# Learned estimates of DFT results for known or invented materials (not first-principles results)

Task: estimate the ML-r2SCAN meta-GGA result for tetragonal Ge2IrMn2RuTi2 (space group P-4m2, No. 115).
Answer: 44 component of the elastic stiffness tensor in Voigt notation 110.0 GPa

Task: estimate the ML-r2SCAN meta-GGA result for YCo2Ge (space group Pnma) (remark: probably metallic, and in good metals electrons carry most of the heat).
Answer: minimum lattice thermal conductivity κ_min 0.93 W/mK